Surrogate-model predictions

## rhombohedral LiPb(101̄1) with a rhombohedral nickel(II) sulfide (112̄0) overlayer
ML-estimated r2SCAN+rVV10 results
W_sep: 1.73 J/m^2

## tetragonal AlInP₂(001) [zincblende (100)] with a L12 NbRh₃(100) overlayer
ML-estimated r2SCAN+rVV10 results
remark: this method failed a lab check: work of separation
W_sep: 3.07 J/m^2

## P63mc GaN(10-10) on P4/mmm K2PtCl4(001)
ML-estimated r2SCAN+rVV10 results
W_sep: 0.33 J/m^2

## cubic LaRu₂(110) with a titanium disilicide (021) [Cmcm] overlayer
ML-estimated r2SCAN+rVV10 results
W_sep: 4.13 J/m^2

## P-3m1 Mg3Sb2(10-11) on Fm-3m PbTe(111)
ML-estimated r2SCAN+rVV10 results
W_sep: 0.69 J/m^2

## cubic HfRu(111) with a cubic LaCd(100) overlayer
ML-estimated r2SCAN+rVV10 results
W_sep: 3.8 J/m^2

## L12 TmIn₃(100) with a face-centered cubic platinum(100) overlayer
ML-estimated r2SCAN+rVV10 results
W_sep: 4.37 J/m^2

## rhombohedral RbLaSe₂(112̄0) with a hexagonal Ta₂AlC(0001) overlayer
ML-estimated r2SCAN+rVV10 results
remark: this method failed a lab check: work of separation
W_sep: 1.5 J/m^2

## Pnma PtSi(100) on Pnma Sb2S3(100)
ML-estimated r2SCAN+rVV10 results
remark: this method failed a lab check: work of separation
W_sep: 1 J/m^2

## orthorhombic perovskite barium titanate (010) with a cubic LuPd(100) overlayer
ML-estimated r2SCAN+rVV10 results
remark: this method failed a lab check: work of separation
W_sep: 2.69 J/m^2

## cubic CoGa(110) with a B1 thorium monoselenide (100) overlayer
ML-estimated r2SCAN+rVV10 results
W_sep: 2.44 J/m^2

## cubic lanthanum monotelluride (100) with an α-Ga(111) overlayer
ML-estimated r2SCAN+rVV10 results
W_sep: 1.25 J/m^2

## Pmmn Cu3Sn(100) on P-3m1 PtTe2(0001)
ML-estimated r2SCAN+rVV10 results
W_sep: 0.79 J/m^2

## Rh(001) on MoO2(010) (tugarinovite structure)
ML-estimated r2SCAN+rVV10 results
remark: this method has passed no lab check, and failed one on pairs that react
W_sep: 2.32 J/m^2

## monoclinic niobium pentoxide (100) with a 1:2 ordered perovskite barium magnesium niobate (0001) overlayer
ML-estimated r2SCAN+rVV10 results
W_sep: 1.28 J/m^2

## tin selenide (100) [Pnma] with an orthorhombic Ag₂GeS₃(100) overlayer
ML-estimated r2SCAN+rVV10 results
W_sep: 0.36 J/m^2

## tetragonal Ta₅Ge₃(110) with a C49 hafnium digermanide (010) overlayer
ML-estimated r2SCAN+rVV10 results
W_sep: 3.52 J/m^2

## Pnma Co2Si(100) on Fm-3m Pt(110)
ML-estimated r2SCAN+rVV10 results
W_sep: 4.38 J/m^2

## cubic PmPo(100) with a tetragonal molybdenum dioxide (001) overlayer
ML-estimated r2SCAN+rVV10 results
W_sep: 1.84 J/m^2

## rhombohedral iron borate (0001) with a hexagonal gallium(II) sulfide (0001) overlayer
ML-estimated r2SCAN+rVV10 results
W_sep: 0.33 J/m^2

## Fm-3m Ir(110) on I4/mmm Y2BiO2(101)
ML-estimated r2SCAN+rVV10 results
W_sep: 2.62 J/m^2

## orthorhombic scandium monogermanide (010) with a monoclinic Sr₂Ru₃O₁₀(100) overlayer
ML-estimated r2SCAN+rVV10 results
W_sep: 3.1 J/m^2

## tetragonal dinickel boride (211) with a face-centered cubic lead(100) overlayer
ML-estimated r2SCAN+rVV10 results
W_sep: 2.2 J/m^2

## cerium(111)–CrB-type vanadium monoboride (111) interface
ML-estimated r2SCAN+rVV10 results
remark: this method has passed no lab check, and failed one on pairs that react
W_sep: 3.33 J/m^2

## tetragonal cadmium tin phosphide (110) with a hexagonal tantalum disilicide (101̄0) overlayer
ML-estimated r2SCAN+rVV10 results
remark: this method failed a lab check: work of separation
W_sep: 1.96 J/m^2

## tetragonal MnIr(101) with a cubic MgAu(111) overlayer
ML-estimated r2SCAN+rVV10 results
W_sep: 2.65 J/m^2

## monoclinic Zn₃Mo₂O₉(001) with a hexagonal cobalt(101̄0) overlayer
ML-estimated r2SCAN+rVV10 results
remark: this method failed a lab check: work of separation
W_sep: 1.26 J/m^2

## P63/mmc TiSe(10-10) on Fm-3m Ir(111)
ML-estimated r2SCAN+rVV10 results
W_sep: 3.15 J/m^2

## trigonal CaMg₂As₂(0001) with a hexagonal Sr₃GaN₃(0001) overlayer
ML-estimated r2SCAN+rVV10 results
W_sep: 1.83 J/m^2

## tetragonal bismuth oxychloride (001) with a hexagonal ZrNi₃(0001) overlayer
ML-estimated r2SCAN+rVV10 results
remark: this method failed a lab check: work of separation
W_sep: 0.79 J/m^2

## trigonal SrMg₂As₂(0001) with a trigonal Li₂CeP₂(101̄1) overlayer
ML-estimated r2SCAN+rVV10 results
W_sep: 0.93 J/m^2

## hexagonal dihafnium sulfide (101̄0) with a cubic Mo₃Ga(111) overlayer
ML-estimated r2SCAN+rVV10 results
W_sep: 3.12 J/m^2